Estimated by a model fitted to DFT

film of orthorhombic palladium monosilicide (101) on orthorhombic Ag2BaSnS4 (100)
functional: ML-predicted r2SCAN+rVV10
remark: this method failed a lab check: work of separation
work of interfacial separation: 1.2 J/m^2

film of tetragonal AgLaOS (001) on tetragonal zinc gallium selenide (001)
functional: ML-predicted r2SCAN+rVV10
work of interfacial separation: 2 J/m^2

R-3m PtTe(0001) on R-3c Al2O3(01-12)
functional: ML-predicted r2SCAN+rVV10
remark: this method failed a lab check: work of separation
work of interfacial separation: 0.5 J/m^2

Ce(111) on BaO(110) (rock salt structure)
functional: ML-predicted r2SCAN+rVV10
remark: this method failed a lab check: a work of adhesion's change between two substrates
work of separation (WoS): 1.7 J/m^2

film of cubic scandium arsenide (100) on hexagonal calcium monophosphide (10-10)
functional: ML-predicted r2SCAN+rVV10
remark: this method failed a lab check: work of separation
work of interfacial separation: 1.2 J/m^2

film of rhombohedral antimony (0001) on orthorhombic cesium peroxide (010)
functional: ML-predicted r2SCAN+rVV10
remark: this method failed a lab check: work of separation
work of interfacial separation: 0.4 J/m^2

film of orthorhombic Pd3S (001) on face-centered cubic palladium (100)
functional: ML-predicted r2SCAN+rVV10
work of interfacial separation: 2.7 J/m^2

film of trigonal praseodymium oxysulfide (0001) on monoclinic titanium trisulfide (001)
functional: ML-predicted r2SCAN+rVV10
work of interfacial separation: 0.5 J/m^2

film of tetragonal dititanium nitride (110) on cubic HfRu (100)
functional: ML-predicted r2SCAN+rVV10
work of interfacial separation: 4.8 J/m^2

Ni(001) on Ta-ended TaN(0001) (tungsten carbide structure)
functional: ML-predicted r2SCAN+rVV10
remark: this method has passed no lab check, and failed one on pairs that react
work of separation (WoS): 6.2 J/m^2

film of cubic rhodium silicide (111) on cubic thallium hexachloroplatinate (111)
functional: ML-predicted r2SCAN+rVV10
remark: this method failed a lab check: work of separation
work of interfacial separation: 1.2 J/m^2

film of fcc copper (111) on tetragonal Ba4As2O (110)
functional: ML-predicted r2SCAN+rVV10
remark: this method failed a lab check: work of separation
work of interfacial separation: 0.9 J/m^2

film of cubic LaPb3 (100) on orthorhombic inverse perovskite Sr3SiO (010)
functional: ML-predicted r2SCAN+rVV10
remark: this method failed a lab check: work of separation
work of interfacial separation: 1.2 J/m^2

film of hexagonal palladium monotelluride (0001) on cubic silicon (111)
functional: ML-predicted r2SCAN+rVV10
remark: this method failed a lab check: work of separation
work of interfacial separation: 2.4 J/m^2

R-3m NaRhO2(0001) on R-3 La4Ti3O12(01-12)
functional: ML-predicted r2SCAN+rVV10
work of interfacial separation: 1.1 J/m^2

P63/mmc NiSb(10-10) on Pnma BaCu2S2(100)
functional: ML-predicted r2SCAN+rVV10
remark: this method failed a lab check: work of separation
work of interfacial separation: 1.4 J/m^2

Co(0001) on V-ended VB2(0001) (aluminium diboride structure)
functional: ML-predicted r2SCAN+rVV10
remark: this method has passed no lab check, and failed one on pairs that react
work of separation (WoS): 5.3 J/m^2

film of cubic strontium fluoride (110) on tetragonal InGaAs2 (100) [zincblende (110)]
functional: ML-predicted r2SCAN+rVV10
work of interfacial separation: 0.7 J/m^2

film of hexagonal tungsten carbide (11-20) on cubic NiMnSb (111)
functional: ML-predicted r2SCAN+rVV10
work of interfacial separation: 3.8 J/m^2

I4/mcm Ir3Si(001) on Fm-3m Pb(100)
functional: ML-predicted r2SCAN+rVV10
work of interfacial separation: 2.8 J/m^2

film of β-Ta2N (10-10) on tetragonal dinickel boride (110)
functional: ML-predicted r2SCAN+rVV10
work of interfacial separation: 4.6 J/m^2

film of pyroxene-type BiGaO3 (001) on rhombohedral CaMgC2O6 (10-14)
functional: ML-predicted r2SCAN+rVV10
work of interfacial separation: 0.6 J/m^2

magnesium (0001)/divanadium carbide (111) (ζ-Fe2N structure)
functional: ML-predicted r2SCAN+rVV10
remark: this method has passed no lab check, and failed one on pairs that react
work of separation (WoS): 2.4 J/m^2

Ga(010) on B-ended YB2(0001) (aluminium diboride structure)
functional: ML-predicted r2SCAN+rVV10
remark: this method has passed no lab check, and failed one on pairs that react
work of separation (WoS): 3.2 J/m^2

film of hexagonal titanium monoselenide (10-10) on hexagonal aluminum diboride (10-12)
functional: ML-predicted r2SCAN+rVV10
work of interfacial separation: 1.5 J/m^2

P-6m2 MoC(11-20) on P-4m2 InGaP2(100) [zincblende (110)]
functional: ML-predicted r2SCAN+rVV10
remark: this method failed a lab check: work of separation
work of interfacial separation: 2.2 J/m^2

Fm-3m Yb(111) on F-43m BAs(111)B
functional: ML-predicted r2SCAN+rVV10
remark: this method failed a lab check: work of separation
work of interfacial separation: 2.2 J/m^2

Pt3Sn(111) on ZnO(11−20) (wurtzite structure)
functional: ML-predicted r2SCAN+rVV10
remark: this method failed a lab check: a work of adhesion's change between two substrates
work of separation (WoS): 1.5 J/m^2

film of orthorhombic dimolybdenum carbide (010) on cubic cesium lead bromide (110)
functional: ML-predicted r2SCAN+rVV10
remark: this method failed a lab check: work of separation
work of interfacial separation: 1.2 J/m^2

film of D019 trititanium aluminide (0001) on Cu3Au-type NbIr3 (111)
functional: ML-predicted r2SCAN+rVV10
work of interfacial separation: 5.8 J/m^2

film of cubic magnesium silicide (110) on cubic zinc diselenide (110)
functional: ML-predicted r2SCAN+rVV10
work of interfacial separation: 1.6 J/m^2

yttrium (0001)/yttrium hexaboride (111) (calcium hexaboride structure)
functional: ML-predicted r2SCAN+rVV10
remark: this method has passed no lab check, and failed one on pairs that react
work of separation (WoS): 2.5 J/m^2